Ru3Si (P63/mmc, hexagonal), neutral silicon-site vacancy (V_Si), Si-rich chemical potentials
functional: ML-r2SCAN
formation energy: 2.82 eV

Sr2TiRh5C2 (P4/mbm, tetragonal), neutral titanium-site vacancy (V_Ti), Ti-rich chemical potentials
functional: ML-r2SCAN
formation energy: 2.94 eV

CsFeO2 (I-42d, tetragonal), neutral oxygen-site vacancy (V_O), O-rich chemical potentials
functional: ML-r2SCAN
formation energy: 4.26 eV

Pt2Ni (Pnma, orthorhombic), neutral nickel-site vacancy (V_Ni), Ni-rich chemical potentials
functional: ML-r2SCAN
formation energy: 1.13 eV